Machine-learning estimates, not calculations

| Compound | System | Method | Remark | Transition level above valence band (-3/-4) [eV] |
|---|---|---|---|---|
| monoclinic HfO2 | Re-Ba pair (Re_Hf–Ba_Hf) | ML-predicted DFT-HSE06 | shallow levels aren't counted | 5.61 |